{"formula": "W4CuGe7", "sg": "P4mm", "xc": "ML-r2SCAN", "E_coh per atom [eV atom⁻¹]": 5.11}
{"formula": "Bi4 Pt1 Rh2", "sg": "Fdd2", "xc": "ML-r2SCAN", "E_coh per atom [eV atom⁻¹]": 3.83}
{"formula": "Mn6 Ni3 Rh2 Ru1", "sg": "Pmma", "xc": "ML-r2SCAN", "E_coh per atom [eV atom⁻¹]": 4.51}
{"formula": "Hf3O7", "sg": "P21/c", "xc": "ML-r2SCAN+rVV10", "E_coh per atom [eV atom⁻¹]": 7.44}
{"formula": "La2 Ru2 Zn15", "sg": "R-3m", "xc": "ML-r2SCAN", "E_coh per atom [eV atom⁻¹]": 2.48}
{"formula": "Lu2Zn4HfO4Se5", "sg": "I-4m2", "xc": "ML-r2SCAN", "E_coh per atom [eV atom⁻¹]": 4.87}
{"formula": "Cr1 O7 Sc4 Sn2", "sg": "P-31m", "xc": "ML-r2SCAN", "E_coh per atom [eV atom⁻¹]": 6.10}
{"formula": "C13H8ClCuLa5O", "sg": "P21/m", "xc": "ML-r2SCAN+rVV10", "E_coh per atom [eV atom⁻¹]": 5.80}
{"formula": "O8 Rb1 S2 Y1", "sg": "P-3", "xc": "ML-r2SCAN", "E_coh per atom [eV atom⁻¹]": 5.13}
{"formula": "Sr3Mg9Mn2Zn19", "sg": "R3m", "xc": "ML-r2SCAN", "E_coh per atom [eV atom⁻¹]": 1.87}
{"formula": "Ag3 Cd1 Se4", "sg": "P-43m", "xc": "ML-r2SCAN+rVV10", "E_coh per atom [eV atom⁻¹]": 2.77}
{"formula": "As1 In1 O3", "sg": "P41212", "xc": "ML-r2SCAN+rVV10", "E_coh per atom [eV atom⁻¹]": 4.38}